Properties predicted by machine learning for real and hypothetical materials.

Within ML-r2SCAN meta-GGA, an In7N(311) slab (P-43m, #215) is found to have a surface energy γ of 0.37 J/m².
Within ML-r2SCAN meta-GGA, Ni and Si on each other's sites in ScNi2Si2 (I4/mmm) (charge: 0) is found to have an E_f (close antisite pair) of 1.89 eV.
Within ML-r2SCAN meta-GGA, a C13H8F2N4S(010) slab (C2/c, #15) (from the bulk band edges) is found to have a valence band maximum below the vacuum level of 5.53 eV.
A neutral vacant Pd site (VPd) in Pd2TaTi (P4/mmm, #123) (palladium-rich environment) was studied in ML-r2SCAN meta-GGA, where its energy of formation equals 2.65 eV.